Output of a DFT surrogate for real and hypothetical materials (not calculations):

1. Cr(110) on top of B-terminated HfB2(0001): ML-r²SCAN+rVV10 spacing 1.75 Å